Predictions of a model fitted to DFT for possibly hypothetical materials (not simulated directly):

Within ML-r2SCAN and r2SCAN+rVV10, KF (space group Cmcm) is found to have a static dielectric constant of 5.76.